Learned estimates of DFT results for possibly hypothetical materials

According to ML-r²SCAN+rVV10 with HSE06 band edges, the cubic KBr(100)/monoclinic MgGeO$_{3}$(11$\bar{1}$) interface has a valence offset (film less substrate) of 0.44 eV.
At the ML-r²SCAN+rVV10 with HSE06 band edges level, P63mc PbI2(0001) [4H polytype] on P6222 CrSi2(10-10) shows a valence offset (film less substrate) of -2.12 eV.
At the ML-r²SCAN+rVV10 with HSE06 band edges level, P4/nmm LaCuOS(001) on P2/c YTaO4(010) shows a valence offset (film less substrate) of 4.01 eV.
At the ML-r²SCAN+rVV10 with HSE06 band edges level, the hexagonal MoSe$_{2}$(0001)/cubic InP(111)B interface shows a valence offset (film less substrate) of -0.48 eV.
According to ML-r²SCAN+rVV10 with HSE06 band edges, the cubic KCl(100)/chalcopyrite CuInTe$_{2}$(001) interface, fit 2 has a valence offset (film less substrate) of -1.78 eV.
At the ML-r²SCAN+rVV10 with HSE06 band edges level, the C54 RuAl$_{2}$(001)/cubic Si(100) interface, fit 2 shows a valence offset (film less substrate) of 0.68 eV.
At the ML-r²SCAN+rVV10 with HSE06 band edges level, the rhombohedral RbLuSe$_{2}$(10$\bar{1}$4)/anti-K2NiF4-type Ca$_{4}$P$_{2}$O(110) interface shows a valence offset (film less substrate) of -1.30 eV.
At the ML-r²SCAN+rVV10 with HSE06 band edges level, Pnma Ca2Ge(100) on F-43m InP(110) shows a valence offset (film less substrate) of 0.87 eV.
At the ML-r²SCAN+rVV10 with HSE06 band edges level, the tetragonal BaTe$_{3}$(101)/cubic BaSnO$_{3}$(100) interface shows a valence offset (film less substrate) of 2.06 eV.
At the ML-r²SCAN+rVV10 with HSE06 band edges level, the half-Heusler ZrCoBi(110)/orthorhombic MoO$_{3}$(100) interface shows a valence offset (film less substrate) of 2.48 eV.
At the ML-r²SCAN+rVV10 with HSE06 band edges level, the rhombohedral Ge$_{4}$As$_{2}$Te$_{7}$(0001)/M'-type GdTaO$_{4}$(010) interface (remark: 4f levels left out) shows a valence offset (film less substrate) of 3.85 eV.
According to ML-r²SCAN+rVV10 with HSE06 band edges, C2/m As2Te3(201) on I4mm Pb2ZrTiO6(110) [perovskite (100)] has a valence offset (film less substrate) of 0.69 eV.
According to ML-r²SCAN+rVV10 with HSE06 band edges, the monoclinic Pb$_{2}$O$_{3}$(10$\bar{2}$)/tetragonal BiOF(001) interface has a valence offset (film less substrate) of 0.91 eV.
According to ML-r²SCAN+rVV10 with HSE06 band edges, the rhombohedral GeTe(11$\bar{2}$0)/cubic SrS(100) interface has a valence offset (film less substrate) of 1.56 eV.
According to ML-r²SCAN+rVV10 with HSE06 band edges, F-43m LiZnP(110) on P42/mnm SnO2(110) has a valence offset (film less substrate) of 3.04 eV.
According to ML-r²SCAN+rVV10 with HSE06 band edges, the orthorhombic LaYO$_{3}$(110)/trigonal CaI$_{2}$(0001) interface has a valence offset (film less substrate) of 1.49 eV.
At the ML-r²SCAN+rVV10 with HSE06 band edges level, F-43m HfPdSn(110) on Pnma GeSe(001) shows a valence offset (film less substrate) of 0.20 eV.
At the ML-r²SCAN+rVV10 with HSE06 band edges level, the rhombohedral AlF$_{3}$(10$\bar{1}$1)/cubic BaSnO$_{3}$(100) interface shows a valence offset (film less substrate) of -4.31 eV.
According to ML-r²SCAN+rVV10 with HSE06 band edges, the monoclinic Sr$_{2}$B$_{2}$O$_{5}$(001)/cubic PbS(110) interface has a valence offset (film less substrate) of -2.85 eV.
At the ML-r²SCAN+rVV10 with HSE06 band edges level, the tetragonal SrO$_{2}$(001)/cubic PbS(111) interface shows a valence offset (film less substrate) of -2.22 eV.
According to ML-r²SCAN+rVV10 with HSE06 band edges, the hexagonal ZnO(11$\bar{2}$0)/anosovite-type Ta$_{3}$N$_{5}$(001) interface has a valence offset (film less substrate) of -1.11 eV.
At the ML-r²SCAN+rVV10 with HSE06 band edges level, Ia-3 Sc2O3(100) on P21/c TaON(100) shows a valence offset (film less substrate) of -0.49 eV.
At the ML-r²SCAN+rVV10 with HSE06 band edges level, the tetragonal CdZnTe$_{2}$(001) [zincblende (100)]/orthorhombic BaZnF$_{4}$(010) interface shows a valence offset (film less substrate) of 4.70 eV.
According to ML-r²SCAN+rVV10 with HSE06 band edges, the tetragonal SnO(001)/SnSe(100) [Pnma] interface has a valence offset (film less substrate) of 0.22 eV.
At the ML-r²SCAN+rVV10 with HSE06 band edges level, F-43m BP(110) on Pnma SrCaSn(100) shows a valence offset (film less substrate) of -1.11 eV.
At the ML-r²SCAN+rVV10 with HSE06 band edges level, R-3m RbErO2(0001) on C2/c BiO2(100) (remark: 4f levels left out) shows a valence offset (film less substrate) of 0.82 eV.
At the ML-r²SCAN+rVV10 with HSE06 band edges level, the orthorhombic RuP$_{2}$(101)/tetragonal BiOI(001) interface shows a valence offset (film less substrate) of 1.91 eV.
According to ML-r²SCAN+rVV10 with HSE06 band edges, the hexagonal GaS(0001)/cubic Xe(100) interface has a valence offset (film less substrate) of 2.04 eV.
At the ML-r²SCAN+rVV10 with HSE06 band edges level, the cubic CsCl(110)/orthorhombic YCrO$_{3}$(001) interface, fit 2 shows a valence offset (film less substrate) of -2.31 eV.
According to ML-r²SCAN+rVV10 with HSE06 band edges, the rutile-type CoF$_{2}$(100)/cubic antiperovskite Na$_{3}$OCl(110) interface has a valence offset (film less substrate) of -2.77 eV.
At the ML-r²SCAN+rVV10 with HSE06 band edges level, the monoclinic As$_{2}$Te$_{3}$(001)/hexagonal MgTe(10$\bar{1}$0) interface shows a valence offset (film less substrate) of 0.76 eV.
According to ML-r²SCAN+rVV10 with HSE06 band edges, Imma MgB7(010) on I4/mmm KrF2(112) has a valence offset (film less substrate) of 2.19 eV.